Estimates, from a fitted model

# ML-estimated shear modulus [GPa]
SrBiSbO<sub>5</sub> is 48
Nd<sub>2</sub>SrMn<sub>0.04</sub>Al<sub>1.96</sub>O<sub>7</sub> is 110
Zr7Co2 is 35
Bi<sub>2</sub>As<sub>3</sub>Se<sub>9</sub> is 14
C2As2O is 6.2
CaPr<sub>2</sub>C<sub>2</sub>S<sub>7</sub> is 22
Mg<sub>2</sub>Si<sub>0.1225</sub>Ge<sub>0.3675</sub>Sn<sub>0.5</sub>Bi<sub>0.01</sub> is 38
SiC<sub>1.007</sub>Ga<sub>0.01</sub>B<sub>0.015</sub> is 180
Zr0.93Ni2Sn2.07 is 50
H<sub>0.86</sub>Se<sub>0.14</sub> is 3.1
Pd<sub>0.08</sub>Al<sub>0.72</sub>Co<sub>6.32</sub>W<sub>0.88</sub> is 100
Pt3Sb is 49
PtC is 80
hexagonal Ta<sub>4</sub>SiC<sub>3</sub> (#194) is 150
Na<sub>0.968</sub>Ca<sub>0.032</sub>Al<sub>0.97</sub>Mg<sub>0.03</sub>Si<sub>2</sub>O<sub>6</sub> is 80
Co<sub>2</sub>GeC<sub>8</sub>Cl<sub>2</sub>O<sub>8</sub> is 9
SrB<sub>2</sub> is 77
TaOs<sub>2</sub> is 140
CeGa<sub>4</sub> is 41
NaSrF<sub>3</sub> is 30
Fe<sub>2.925</sub>Ca<sub>0.081</sub>Mg<sub>0.069</sub>Al<sub>1.9</sub>Ge<sub>0.24</sub>Si<sub>2.76</sub>O<sub>12</sub> is 90